Machine-learning estimates, not calculations

Calculations on Ca on Si's site next to P on N's site in beta-Si3N4 (space group P63/m) with estimated DFT-HSE06 (remark: shallow levels aren't counted) yield a transition level above valence band (+3/+2) of 0.58 eV.

With estimated DFT-HSE06, we obtain for the In_Zr–Ta_Zr center in monoclinic zirconium dioxide (space group P21/c) (remark: shallow levels aren't counted) a transition level above valence band (+2/+1) of 0.28 eV.

Calculations on the Mg_Hf–Se_O center in monoclinic hafnia (space group P21/c) with ML-estimated DFT-HSE06 (remark: shallow levels aren't counted) yield a transition level above valence band (+2/0) of 2.1 eV.

With surrogate DFT-HSE06, we obtain for the B_Zr–P_Hf center in HZO (space group Pc) (ordered arrangement of the alloy atoms) (remark: shallow levels aren't counted) a transition level above valence band (+2/+1) of 0.82 eV.

Calculations on the Li_Al–V_Al center in 2H-aluminum nitride with surrogate DFT-HSE06 (remark: shallow levels aren't counted) yield a transition level above valence band (-1/-2) of 2.27 eV.

With surrogate DFT-HSE06, we obtain for the V_Si–F_i center in α-quartz silica (space group P3221) (remark: shallow levels aren't counted) a transition level above valence band (-1/-3) of 5.03 eV.

With estimated DFT-HSE06, we obtain for the O_N–P_Ga center in wurtzite gallium nitride (space group P63mc) (remark: shallow levels aren't counted) a transition level above valence band (+3/+1) of 1.81 eV.

Calculations on the F_O–Ga_i center in monoclinic gallium(III) oxide with ML-predicted DFT-HSE06 (remark: shallow levels aren't counted) yield a transition level above valence band (+4/+2) of 3.04 eV.

Calculations on the As_In–Sr_In center in bixbyite indium(III) oxide with ML-estimated DFT-HSE06 (remark: shallow levels aren't counted) yield a transition level above valence band (+2/+1) of 0.21 eV.

Calculations on the V_C–Cr_i center in cubic diamond (carbon) with ML-estimated DFT-HSE06 (remark: shallow levels aren't counted) yield a transition level above valence band (0/-1) of 3.36 eV.

With surrogate DFT-HSE06, we obtain for the Ni_B–H_i center in zinc-blende boron nitride (remark: shallow levels aren't counted) a transition level above valence band (+1/0) of 0.41 eV.

With surrogate DFT-HSE06, we obtain for Br on O's site next to interstitial N in alpha-Al2O3 (space group R-3c) (remark: shallow levels aren't counted) a transition level above valence band (+2/+1) of 2.56 eV.

Calculations on the Ag_Si–Mn_i center in 4H-silicon carbide with ML-predicted DFT-HSE06 (remark: shallow levels aren't counted) yield a transition level above valence band (0/-1) of 1.81 eV.

Calculations on a defect pair of sulfur at a substitutional site and a vanadium interstitial in diamond cubic silicon (space group Fd-3m) with ML-DFT-HSE06 (remark: shallow levels aren't counted) yield a transition level above valence band (+2/+1) of 0.04 eV.

With ML-estimated DFT-HSE06, we obtain for the Be_Ge–Li_Ge center in rutile germania (space group P42/mnm) (remark: shallow levels aren't counted) a transition level above valence band (-4/-5) of 3.05 eV.

Calculations on the P_Al–H_i center in rhombohedral perovskite LAO with surrogate DFT-HSE06 (remark: shallow levels aren't counted) yield a transition level above valence band (+3/+1) of 3.61 eV.